Y2LuTi9O3 in P-3, no. 147 was studied in ML-DFT-r2SCAN, where its magnetic moment equals 0.000 μ_B/atom. Within ML-DFT-r2SCAN, TaNbSnC in R-3m, no. 166 is found to have a ħω_p (intraband, unscreened) of 5.33 eV. Within ML-r2SCAN+U, TmCu4Sc7O16 in P2/m, no. 10 (remark: 4f moments left out) is found to have a μ_0M of 0.005 T. Within ML-r2SCAN+rVV10, R-3m GaGeTe(0001) on Pm-3m TlBr(110) is found to have a d_min (film–substrate) of 3.62 Å. Within ML-r2SCAN+rVV10, SrLaCuTe2S in Cm, no. 8 is found to have an average sound velocity of 2.37 km/s. Within ML-DFT-r2SCAN, Ni4SeIn in F-43m, no. 216 is found to have a μ_0M of 0.059 T. Within ML-DFT-r2SCAN, YNi2Ge2 in P-3m1, no. 164 is found to have a Poisson coefficient of 0.319. YTi3Al2 in P6/mmm was studied in ML-DFT-r2SCAN, where its energy of the lowest plasmon mode equals 15.1 eV.